| Formula | Symmetry | Method | Remark | Result |
|---|---|---|---|---|
| interface between Ba₀.₈Be₀.₂O and 1L-WS₂ | - | ML-r2SCAN with hybrid band edges | a learned potential made the glass; this method failed a lab check | electron barrier 2.77 eV |
| C₁₅H₁₆O₃S (010) | Pc | ML-r2SCAN | - | ionization potential 5.23 eV |